A fitted model's guesses for materials that may not exist (not first-principles results)

[ML-r²SCAN+rVV10] C₅H₆N₄O₄ (P2₁/c, No. 14): average electron effective mass = 6.6 mₑ
[ML-r²SCAN+rVV10] Cs2ThI5H (P212121): average electron effective mass = 5.6 mₑ
[ML-r²SCAN+rVV10] C₂H₄Li₂N₂O₆S (P2₁/c, No. 14): average electron effective mass = 10.6 mₑ
[ML-r²SCAN+rVV10] YSc₃Te₆ (Fdd2, No. 43): average electron effective mass = 0.59 mₑ
[ML-r²SCAN] AgCuP2O6 (C2/c): average electron effective mass = 0.69 mₑ
[ML-r²SCAN+rVV10] C₁₄H₁₅BrO (P2₁, No. 4): average electron effective mass = 5.9 mₑ
[ML-r²SCAN] Mg₃O₄F₆ (C2/c, No. 15): average electron effective mass = 15.8 mₑ
[ML-r²SCAN] NdTa₂SbO₉ (P1̄, No. 2): average electron effective mass = 1.21 mₑ
[ML-r²SCAN+rVV10] Mg₂BiYS₅ (Cmc2₁, No. 36): average electron effective mass = 0.65 mₑ
[ML-r²SCAN] Y(ClO4)3 (P63/m): average electron effective mass = 1.94 mₑ
[ML-r²SCAN+U+rVV10] CaV₆O₅F₁₉ (P1, No. 1): average electron effective mass = 15.1 mₑ
[ML-r²SCAN+U] ZrMn₂V₃O₁₁ (P4̄3m, No. 215): average electron effective mass = 6.1 mₑ
[ML-r²SCAN+rVV10] Cu3Zn(OH)6Cl2 (P21): average electron effective mass = 15.6 mₑ
[ML-r²SCAN+U] FrMnW₂O₈ (C2/m, No. 12): average electron effective mass = 14.1 mₑ
[ML-r²SCAN] BaIn₃Cu₈(BO₃)₈ (P222, No. 16): average electron effective mass = 7.0 mₑ
[ML-r²SCAN+rVV10] C₈H₆Cl₃BiO (Pc, No. 7): average electron effective mass = 3.2 mₑ